Values estimated by a neural network for real and hypothetical materials (not first-principles results):

We ran ML-HSE06 with spin-orbit coupling where it matters, averaged at 300 K, over all directions on Fr2ZnSiTe4 (P1, no. 1) (carriers: holes) and found that its mean hole mass in HSE06 is 0.99 mₑ.
We ran ML-r2SCAN+rVV10 on the (21-30) facet of Sr2TeS (P6_3/mmc, no. 194) and found that its surface energy is 0.73 J/m².
When ZrPt3 on CdSe(000-1) is calculated with ML-r2SCAN with HSE06 band edges (remark: this method failed a lab check), the electron barrier is 0.23 eV.
When a neutral tellurium vacancy defect in CuMo4Te8 (P6_3/mmc, no. 194) (Te-rich) is calculated with ML-r2SCAN+rVV10, the formation energy is 2.49 eV.